Machine-learning estimates, not calculations

low quartz (SiO2), single N interstitial directly beside one Ga atom in place of a host Si atom / ML-HSE06 / binding energy (positive if they attract) (Ga_Si(-1) + N_i(0) → Ga_Si–N_i(-1)) 0.18 eV
4H-SiC, complex of magnesium in place of one silicon atom and silicon at a carbon site / ML-HSE06 / neutral complex dissociation energy 1.42 eV
rhombohedral LaAlO3, In on La's site next to a vacancy of O / estimated HSE06 / E_B (neutral) 0.51 eV
o-HfO2 (space group Pca21), iodine in place of one oxygen atom next to lithium replacing a hafnium atom / ML-estimated HSE06 / energy gain upon I_O(+1) + Li_Hf(-1) → I_O–Li_Hf(0) 3.12 eV
HfZrO4 (space group Pc), Se on O's site next to Ti on Hf's site, an ordered alloy / ML-predicted HSE06 / energy gain upon Se_O(0) + Ti_Hf(0) → Se_O–Ti_Hf(0) 0.74 eV
hexagonal La2O3, Cl_O-Se_O complex / ML-HSE06 / association energy for Cl_O(+1) + Se_O(+2) → Cl_O–Se_O(+3) 0.27 eV
diamond, complex of an extra Mn atom between lattice sites and Ge on the C sublattice at nearest-neighbour separation / ML-predicted HSE06 / Fermi-level-dependent binding energy at mid-gap 0.44 eV
zinc-blende InP, Na on the In sublattice and an extra Co atom between lattice sites on neighbouring sites / surrogate HSE06 / binding energy associated with Na_In(-2) + Co_i(+1) → Na_In–Co_i(-1) 1.04 eV